Surrogate-model predictions

Task: estimate the estimated HSE06 result for a sodium interstitial beside a Mo_Sc substitution in bixbyite Sc2O3.
Answer: binding energy (positive if they attract) (Mo_Sc(+1) + Na_i(+1) → Mo_Sc–Na_i(+2)) -0.11 eV

Task: estimate the ML-estimated HSE06 result for Mo occupying one La site in the first coordination shell of Ta occupying one La site in hexagonal La2O3.
Answer: energy gain upon Mo_La(+3) + Ta_La(+2) → Mo_La–Ta_La(+5) -0.03 eV